Neural-network predictions for possibly hypothetical materials:

Formula, Space group, Method, Result
monoclinic Ba1 Bi3 Nb3 O16 Zn3, C2/c, "ML-r²SCAN, quasi-harmonic to first order", mean linear thermal expansion at 300 K by r2SCAN 7.7 10⁻⁶/K
trigonal Ca1 Mg4 S5, P3m1, "ML-r²SCAN, quasi-harmonic to first order", mean linear thermal expansion at 300 K by r2SCAN 6.7 10⁻⁶/K
trigonal Ca1 O6 Ru1 V1, P-31c, ML-DFT-r2SCAN, mean linear thermal expansion at 300 K 7.7 ppm/K
orthorhombic Bi6 Ca2 Mg1 O12, Fdd2, "ML-r²SCAN, quasi-harmonic to first order", mean linear thermal expansion at 300 K by r2SCAN 11.9 10⁻⁶/K
rhombohedral H22C22S3N4O4, R3m, "ML-r²SCAN+rVV10, quasi-harmonic to first order", mean linear thermal expansion at 300 K by r2SCAN 22.1 10⁻⁶/K
LiMnP, R-3m, ML-r²SCAN+rVV10, mean linear thermal expansion at 300 K 16.6 ppm/K
cubic La12 O20 Ti1, I23, ML-DFT-r2SCAN, mean linear thermal expansion at 300 K 10.8 ppm/K
hexagonal In1 O3 Sc1, P63cm, ML-DFT-r2SCAN, mean linear thermal expansion at 300 K 8.5 ppm/K
tetragonal barium zinc fluoride, I4/mcm, "ML-r²SCAN, quasi-harmonic to first order", mean linear thermal expansion at 300 K by r2SCAN 14.1 10⁻⁶/K
hexagonal tantalum monoxide, P-62m, ML-DFT-r2SCAN, mean linear thermal expansion at 300 K 5.3 ppm/K
tetragonal Nb1 Sc3, I4/mmm, "ML-r²SCAN, quasi-harmonic to first order", mean linear thermal expansion at 300 K by r2SCAN 9.0 10⁻⁶/K
cubic Al16 Bi1 P15, I-43m, "ML-r²SCAN+rVV10, quasi-harmonic to first order", mean linear thermal expansion at 300 K by r2SCAN 3.5 10⁻⁶/K
monoclinic strontium magnesium molybdate, C2/m, "ML-r²SCAN, quasi-harmonic to first order", mean linear thermal expansion at 300 K by r2SCAN 10.3 10⁻⁶/K
InGa3Sb2As2, R32, ML-r²SCAN+rVV10, mean linear thermal expansion at 300 K 6.4 ppm/K
cubic Au3 Nb3 Sb4, I-43d, "ML-r²SCAN, quasi-harmonic to first order", mean linear thermal expansion at 300 K by r2SCAN 11.6 10⁻⁶/K
rhombohedral C4 Ti1 W3, R3m, "ML-r²SCAN, quasi-harmonic to first order", mean linear thermal expansion at 300 K by r2SCAN 4.3 10⁻⁶/K
hexagonal barium zirconium silicate, P-6c2, "ML-r²SCAN, quasi-harmonic to first order", mean linear thermal expansion at 300 K by r2SCAN 2.5 10⁻⁶/K
cubic Ba2 O6 Sn1 Zr1, Fm-3m, "ML-r²SCAN, quasi-harmonic to first order", mean linear thermal expansion at 300 K by r2SCAN 7.2 10⁻⁶/K
Nb3Rh, Pm-3n, "ML-r²SCAN, quasi-harmonic to first order", mean linear thermal expansion at 300 K by r2SCAN 5.9 10⁻⁶/K
tetragonal Hf1 Si2 Tc2, I4/mmm, "ML-r²SCAN, quasi-harmonic to first order", mean linear thermal expansion at 300 K by r2SCAN 6.6 10⁻⁶/K
cubic C1 Ge1 Os3, Pm-3m, "ML-r²SCAN, quasi-harmonic to first order", mean linear thermal expansion at 300 K by r2SCAN 7.2 10⁻⁶/K
Fe7Ni7Ge3B3, P-1, ML-DFT-r2SCAN, mean linear thermal expansion at 300 K 12.1 ppm/K
monoclinic Co3 In3 Si1, C2/m, "ML-r²SCAN, quasi-harmonic to first order", mean linear thermal expansion at 300 K by r2SCAN 14.3 10⁻⁶/K
monoclinic Y2MoH6C12O9, C2/c, ML-DFT-r2SCAN, mean linear thermal expansion at 300 K 7.9 ppm/K
tetragonal Co1 Cr2 O18 Sm3 Te3, P-42m, "ML-r²SCAN, quasi-harmonic to first order", mean linear thermal expansion at 300 K by r2SCAN 5.0 10⁻⁶/K
ScGaFeBiO6, Ima2, "ML-r²SCAN, quasi-harmonic to first order", mean linear thermal expansion at 300 K by r2SCAN 7.2 10⁻⁶/K
monoclinic Ge2 Na3 P3 Sn1, Cm, "ML-r²SCAN+rVV10, quasi-harmonic to first order", mean linear thermal expansion at 300 K by r2SCAN 17.0 10⁻⁶/K
orthorhombic H2 Li1 N1 O3 S1, Pca21, "ML-r²SCAN, quasi-harmonic to first order", mean linear thermal expansion at 300 K by r2SCAN 22.4 10⁻⁶/K
orthorhombic Ca1 Sr10 Y1, Pmmm, "ML-r²SCAN, quasi-harmonic to first order", mean linear thermal expansion at 300 K by r2SCAN 19.3 10⁻⁶/K
monoclinic Ca2 In1 Pd2, C2/c, "ML-r²SCAN, quasi-harmonic to first order", mean linear thermal expansion at 300 K by r2SCAN 14.5 10⁻⁶/K
tetragonal Cu1 K1 P2 S6, I4/mcm, ML-r²SCAN+rVV10, mean linear thermal expansion at 300 K 26.0 ppm/K
MoZrO4, P-4m2, ML-DFT-r2SCAN, mean linear thermal expansion at 300 K 6.5 ppm/K